FeIKO6 (P312) by ML-r2SCAN meta-GGA -> electron effective mass m* 5 mₑ
Cl24Fe4Na4RhRu3 (P212121) by ML-r²SCAN+U -> electron effective mass m* 28 mₑ
Br10F5La2Y3 (P63/mmc) by ML-r²SCAN+rVV10 -> electron effective mass m* 10 mₑ
KSSeY (R3m) by ML-r²SCAN+rVV10 -> electron effective mass m* 0.6 mₑ
Cl6CrCsCu (C2) by ML-r²SCAN+rVV10 -> electron effective mass m* 19 mₑ
Ba2BiO6Ru (R-3m) by ML-r2SCAN meta-GGA -> electron effective mass m* 2.4 mₑ
Co2F7La (P212121) by ML-r²SCAN+U -> electron effective mass m* 42 mₑ
H18InKLu2Na2Ru3 (R-3) by ML-r2SCAN meta-GGA -> electron effective mass m* 0.9 mₑ
BrCl3Zr2 (P-6m2) by ML-r²SCAN+rVV10 -> electron effective mass m* 0.9 mₑ
MnO6Sn2Zn (R3) by ML-r²SCAN+U -> electron effective mass m* 0.26 mₑ
F2O6S2Zn (Cm) by ML-r²SCAN+rVV10 -> electron effective mass m* 0.6 mₑ
Cs3NbTe2S2 (P1) by ML-r²SCAN+rVV10 -> electron effective mass m* 1.6 mₑ
Ba2Cu2S5Zr (C2/m) by ML-r2SCAN meta-GGA -> electron effective mass m* 0.6 mₑ
Cr2I4MoO14 (P-3m1) by ML-r2SCAN meta-GGA -> electron effective mass m* 2.5 mₑ
Cl6Na2PbSr (R3) by ML-r²SCAN+rVV10 -> electron effective mass m* 1.7 mₑ
F2O12Y8 (Fmmm) by ML-r2SCAN meta-GGA -> electron effective mass m* 1.4 mₑ
CsF8Hg2K (I-4) by ML-r2SCAN meta-GGA -> electron effective mass m* 20 mₑ
YSeAt (R-3m) by ML-r²SCAN+rVV10 -> electron effective mass m* 0.9 mₑ
Cl5IK2O (Pnma) by ML-r²SCAN+rVV10 -> electron effective mass m* 1.9 mₑ
S3Si (P-1) by ML-r2SCAN meta-GGA -> electron effective mass m* 1.0 mₑ
Ba2MnS6Ti (R-3m) by ML-r²SCAN+rVV10, without spin-orbit coupling, over all directions -> electron effective mass m* 0.7 mₑ
As6Ca5In2 (Pbam) by ML-r²SCAN+rVV10 -> electron effective mass m* 0.3 mₑ
Ge4Na22S9 (P1) by ML-r2SCAN meta-GGA -> electron effective mass m* 0.5 mₑ
CdHgH6C4S6 (Pna21) by ML-r2SCAN meta-GGA -> electron effective mass m* 1.9 mₑ